These calculated values have been blurred a little, so none is exact

Within approximate HSE06, the complex formed by yttrium replacing hafnium and a hydrogen interstitial defect in hafnium oxide [Pca2₁] is found to have an E_c − ε(0/-2) of 2.08 eV.
The complex formed by carbon replacing nitrogen and oxygen replacing nitrogen in gallium nitride was studied in approximate HSE06, where its E_c − ε(+1/0) equals 2.73 eV.
The complex formed by zinc replacing aluminum and a copper interstitial defect in sapphire (alumina) was studied in approximate HSE06 (remark: the host may rearrange around Zn_Al–Cu_i(-2); Zn_Al–Cu_i can rearrange into a lower defect), where its E_c − ε(0/-2) equals 1.02 eV.
The complex formed by calcium replacing zirconium and niobium replacing zirconium in monoclinic zirconia [P2₁/c] was studied in approximate HSE06, where its E_c − ε(-1/-2) equals 0.89 eV.
The complex formed by indium replacing gallium and magnesium replacing gallium in monoclinic gallium oxide was studied in approximate HSE06, where its E_c − ε(+1/0) equals 3.53 eV.
Within approximate HSE06, the complex formed by carbon replacing nitrogen and a vacant nitrogen site in disilicon dinitride oxide [Cmc2₁] (remark: C_N–v_N can rearrange into a lower defect; at or just beyond a band edge in HSE06) is found to have an E_c − ε(-2/-3) of -0.31 eV.
The complex formed by oxygen replacing nitrogen and a hydrogen interstitial defect in c-boron nitride was studied in approximate HSE06, where its E_c − ε(+2/0) equals 3.34 eV.
Within approximate HSE06, the complex formed by phosphorus replacing germanium and a vacant germanium site in quartz-type germanium dioxide (remark: the host may rearrange around P_Ge–v_Ge(0); P_Ge–v_Ge can rearrange into a lower defect) is found to have an E_c − ε(0/-1) of 1.66 eV.
F on O's site next to Ti on Hf's site in HfZrO4 [Pc] (an ordered alloy) was studied in approximate HSE06, where its E_c − ε(+1/0) equals 2.42 eV.
The complex formed by silicon replacing gallium and a vacant gallium site in IGZO [P2/m] (long-range-ordered alloy) was studied in approximate HSE06 (remark: the host may rearrange around Si_Ga–v_Ga(+1); Si_Ga–v_Ga can rearrange into a lower defect), where its E_c − ε(+1/-2) equals 1.57 eV.